## Ga4FeTh [Cmcm]
ML-r²SCAN results
density of states at the Fermi level with spin-orbit coupling: 0.415 per eV per atom

## Sc3Mn8Ni4Pd2Pt [P1]
ML-r²SCAN results
density of states at the Fermi level with spin-orbit coupling: 0.620 per eV per atom

## CuFe8ZnNb3Te2 [P6/m]
ML-r²SCAN results
density of states at the Fermi level with spin-orbit coupling: 0.574 per eV per atom

## Pt3OsSi2 [P-4m2]
ML-r²SCAN results
density of states at the Fermi level with spin-orbit coupling: 0.355 per eV per atom

## AlNiRh2 [P4/mmm]
ML-r²SCAN results
density of states at the Fermi level with spin-orbit coupling: 0.579 per eV per atom

## Ga2Ir3Y [P6/mmm]
ML-r²SCAN results
density of states at the Fermi level with spin-orbit coupling: 0.531 per eV per atom

## Ag3Zn2Zr3Hf4Ba3 [I4mm]
ML-r²SCAN results
density of states at the Fermi level with spin-orbit coupling: 0.72 per eV per atom

## Ir3MoZr4 [I4/mmm]
ML-r²SCAN results
density of states at the Fermi level with spin-orbit coupling: 0.470 per eV per atom